# Values estimated by a neural network for known or invented materials (not calculations)

SiO2 (space group P3121, #152), oxygen self-interstitial (O_i) | ML-DD-RSH-CAM (remark: further charges may be stable) | transition level above valence band (0/-1) 6.31 eV
Al2HfS5 (space group Cmc21), Ti on Hf's site | ML-r²SCAN with HSE06 band edges (remark: further charges may be stable) | transition level above valence band (0/-1) 2.00 eV
CdSnSbP (space group Cc, #9), carbon dopant on a phosphorus site (CP) | ML-r²SCAN+rVV10 with HSE06 band edges (remark: further charges may be stable) | transition level above valence band (0/-1) 0.00 eV
Ba2ZnO3 (space group C2/c), Li on Zn's site | ML-HSE06 (remark: further charges may be stable) | transition level above valence band (0/-1) 0.60 eV
Rb2ThF6 (space group P-62m, #189), rubidium vacancy (VRb) | ML-r²SCAN with HSE06 band edges (remark: further charges may be stable) | transition level above valence band (0/-1) 2.24 eV
BaSnSi3O9 (space group P-6c2), N on O's site | ML-HSE06 (remark: further charges may be stable) | transition level above valence band (0/-1) 2.60 eV
Ga2TeSe2 (space group P-3, #147), tellurium-on-gallium antisite (TeGa) | ML-DD-RSH-CAM (remark: further charges may be stable) | transition level above valence band (0/-1) 1.11 eV
HfS3 (space group P21/m, #11), nitrogen dopant on a sulfur site (NS) | ML-DD-RSH-CAM (remark: further charges may be stable) | transition level above valence band (0/-1) 1.45 eV
ZrSnGeO6 (space group P321, #150), nitrogen dopant on an oxygen site (NO) | ML-r²SCAN with HSE06 band edges (remark: further charges may be stable) | transition level above valence band (0/-1) 2.61 eV
SrGe7P12 (space group R-3, #148), phosphorus self-interstitial (P_i) | ML-r²SCAN with HSE06 band edges (remark: further charges may be stable) | transition level above valence band (0/-1) 0.93 eV
AgCuCdSiS4 (space group I-4, #82), fluorine dopant on a sulfur site (FS) | ML-r²SCAN with HSE06 band edges (remark: further charges may be stable) | transition level above valence band (0/-1) 1.90 eV
YHgInS4 (space group Imma, #74), sulfur-on-indium antisite (SIn) | ML-DD-RSH-CAM (remark: further charges may be stable) | transition level above valence band (0/-1) 1.34 eV
Ca6Bi2AsP (space group P21/c, #14), germanium dopant on a phosphorus site (GeP) | ML-HSE06 (remark: further charges may be stable) | transition level above valence band (0/-1) 0.59 eV
Ca2InNbO6 (space group P21/c, #14), oxygen vacancy (VO) | ML-r²SCAN with HSE06 band edges (remark: further charges may be stable) | transition level above valence band (0/-1) 4.51 eV
NbSCl3 (space group P2/c, #13), niobium vacancy (VNb) | ML-r²SCAN+rVV10 with HSE06 band edges (remark: further charges may be stable) | transition level above valence band (0/-1) 0.90 eV
AgInS2 (space group Pna21), Be on In's site | ML-DD-RSH-CAM (remark: further charges may be stable) | transition level above valence band (0/-1) 0.36 eV
KErO2 (space group R-3m, #166), magnesium dopant on an erbium site (MgEr) | ML-HSE06 (remark: further charges may be stable; 4f levels left out) | transition level above valence band (0/-1) 0.78 eV
palmierite-type Ba3V2O8, interstitial hydrogen (H_i) | ML-r²SCAN with HSE06 band edges (remark: further charges may be stable) | transition level above valence band (0/-1) 4.68 eV
ordered In1.75Ga0.25O3 (space group C2/c, #15), bromine dopant on an oxygen site (BrO) | ML-HSE06 (remark: further charges may be stable) | transition level above valence band (0/-1) 3.15 eV
SnGe2TeSe2 (space group Cmc21, #36), fluorine dopant on a selenium site (FSe) | ML-HSE06 (remark: further charges may be stable) | transition level above valence band (0/-1) 0.54 eV
Ca5Ga2As6 (space group Pbam, #55), molybdenum dopant on an arsenic site (MoAs) | ML-r²SCAN with HSE06 band edges (remark: further charges may be stable) | transition level above valence band (0/-1) 0.50 eV
Cs5Nb2S4Cl9 (space group Immm, #71), oxygen dopant on a chlorine site (OCl) | ML-r²SCAN+rVV10 with HSE06 band edges (remark: further charges may be stable) | transition level above valence band (0/-1) 1.15 eV
Be2Te7Cl6 (space group Pnnm, #58), oxygen dopant on a chlorine site (OCl) | ML-r²SCAN+rVV10 with HSE06 band edges (remark: further charges may be stable) | transition level above valence band (0/-1) 0.53 eV
Cu2ZnSiS4 (space group I-42m, #121), phosphorus dopant on a silicon site (PSi) | ML-r²SCAN with HSE06 band edges (remark: further charges may be stable) | transition level above valence band (0/-1) 1.73 eV
RaPb5S6 (space group C2/m, #12), sulfur vacancy (VS) | ML-DD-RSH-CAM (remark: further charges may be stable) | transition level above valence band (0/-1) 1.48 eV
In<sub>2</sub>SiS<sub>4</sub> (space group C2), rhenium substituting for sulfur | ML-DD-RSH-CAM (remark: further charges may be stable) | transition level above valence band (0/-1) 1.11 eV
La2Si2O7 (space group C2/m, #12), palladium dopant on a silicon site (PdSi) | ML-HSE06 (remark: further charges may be stable) | transition level above valence band (0/-1) 2.16 eV
Hf7AsO16 (space group P1), Hf vacancy | ML-DD-RSH-CAM (remark: further charges may be stable) | transition level above valence band (0/-1) 1.95 eV
Ag2PO3F (space group C2/c, #15), carbon dopant on an oxygen site (CO) | ML-r²SCAN with HSE06 band edges (remark: further charges may be stable) | transition level above valence band (0/-1) 1.82 eV
MgSnSb2 (space group I-42d, #122), tin-on-antimony antisite (SnSb) | ML-DD-RSH-CAM (remark: further charges may be stable) | transition level above valence band (0/-1) 0.49 eV
Zn2InPN4 (space group I-4, #82), nitrogen-on-zinc antisite (NZn) | ML-r²SCAN with HSE06 band edges (remark: further charges may be stable) | transition level above valence band (0/-1) 2.24 eV
BaBe2S3 (space group Cmcm), P on S's site | ML-HSE06 (remark: further charges may be stable) | transition level above valence band (0/-1) 1.44 eV